# Learned estimates of DFT results (not simulated directly)

Calculations on crystalline PtTiC2/a-HfO2, with 4.5 O/nm² at the interface with ML-r²SCAN (remark: a learned potential made the glass) yield a W_sep (unrelaxed) of 3.44 J m-2. With ML-r²SCAN, we obtain for CoSc/a-HfO2 (remark: a learned potential made the glass) a W_sep (unrelaxed) of 3.63 J m-2. Calculations on crystalline Zr3Mg/a-Al2O3, with 4.5 O/nm² at the interface with ML-r²SCAN (remark: a learned potential made the glass) yield a W_sep (unrelaxed) of 2.74 J m-2. Calculations on Pt3Cs on amorphous Al2O3 with ML-r²SCAN (remark: a learned potential made the glass) yield a W_sep (unrelaxed) of 0.96 J m-2. With ML-r²SCAN, we obtain for crystalline Hf3V/a-HfO2, with 2 O/nm² at the interface (remark: a learned potential made the glass) a W_sep (unrelaxed) of 3.94 J m-2. With ML-r²SCAN, we obtain for Ta3Y/a-ZrO2 (remark: a learned potential made the glass) a W_sep (unrelaxed) of 3.78 J m-2. With ML-r²SCAN, we obtain for crystalline Hf3Al/a-HfO2 (remark: a learned potential made the glass) a W_sep (unrelaxed) of 3.86 J m-2. Calculations on Pt3Ta/a-SiO2 with ML-r²SCAN (remark: a learned potential made the glass) yield a W_sep (unrelaxed) of 0.63 J m-2.